Compound; Functional; Remark; Result
CdS1−xSex (x = 0.375)/InxGa1−xP (x = 0.6875), strained to InP (001); ML-HSE06 with spin–orbit coupling; this method failed a lab check; VBM of CdS0.625Se0.375 relative to In0.6875Ga0.3125P -0.70 eV
In0.5Ga0.5As0.9375Sb0.0625/Cd0.4375Mg0.5625S0.375Se0.625, strained to InP (001); ML-HSE06 with spin–orbit coupling; this method failed a lab check; VBM of In0.5Ga0.5As0.9375Sb0.0625 relative to Cd0.4375Mg0.5625S0.375Se0.625 1.57 eV
ZnS1−xSex (x = 0.8125)/Al0.375Ga0.625As0.125P0.875, strained to GaAs (001); ML-HSE06 with spin–orbit coupling; this method failed a lab check; VBM of ZnS0.1875Se0.8125 relative to Al0.375Ga0.625As0.125P0.875 -0.52 eV
In0.25Al0.0625Ga0.6875N/Mg0.375Zn0.625O on ZnO(10−10); ML-HSE06 with spin–orbit coupling; this method failed a lab check; VBM of In0.25Al0.0625Ga0.6875N relative to Mg0.375Zn0.625O 0.42 eV